Machine-learning estimates for known or invented materials:

- NaSmF4 [P1]: ML-HSE (remark: 4f levels left out) predicted band gap 9.45 eV
- PtSn2/CdZnTe2(001) metal-semiconductor junction: ML-r²SCAN with HSE06 band edges (remark: this method failed a lab check) electron barrier 0.71 eV
- LiSr3TaO6 [R-3c], (01-12) surface plane, from the bulk band edges: ML-r²SCAN+U ionization potential 3.44 eV
- YOF(0001) (rhombohedral oxyfluoride structure)/TiN(001) interface: ML-r²SCAN+rVV10 with HSE06 band edges electron barrier 1.46 eV
- gamma-BaP2O6, temp. 300 K: ML-r²SCAN isotopically pure lattice thermal conductivity 1.28 W/(m K)
- VMnNi2Sb2 [F-43m], (1 1 0) surface plane: ML-r²SCAN surface energy 1.46 J/m²
- BaGe0.5Hf0.5O3/LaLu0.25Sc0.75O3 interface, pseudomorphic on SrTiO3(001): an ML model of a dielectric-dependent hybrid+SOC (remark: this method failed a lab check) electron barrier from the first layer into the second 0.27 eV
- KRb2Nb2Al6SbO18 [Cmc21]: ML-r²SCAN electronic permittivity by r2SCAN 2.77
- In0.0625Ga0.9375Sb/In0.25Ga0.75Sb on InAs(001): ML-HSE06+SOC (remark: this method failed a lab check) electron barrier from the first layer into the second -0.05 eV
- trigonal Ta2C(0001) deposited on trigonal TiS2(0001): ML-r²SCAN+rVV10 (remark: this method failed a lab check) work of separation 2.87 J/m²
- Ba2CuO3 [Immm], (1 0 3) surface plane, from the bulk band edges: ML-r²SCAN ionization potential 3.32 eV
- Ga2HgTe2Se2 [P1]: ML-r²SCAN+rVV10 predicted band gap 1.17 eV
- YSc3Se6 [P21/m], Mg on Sc's site: ML-r²SCAN with HSE06 band edges (remark: further charges may be stable) transition level above valence band (0/-1) 0.00 eV
- Al2HgS2O2 [C2/m], S_Hg center: ML-HSE (remark: further charges may be stable) transition level above valence band (+1/0) 0.93 eV
- Ce4PuS10 [I4/m]: ML-r²SCAN predicted band gap 0.64 eV
- Y3Sn [Pm-3m], neutral V_Sn center, Sn-rich chemical potentials: ML-r²SCAN defect formation energy 3.89 eV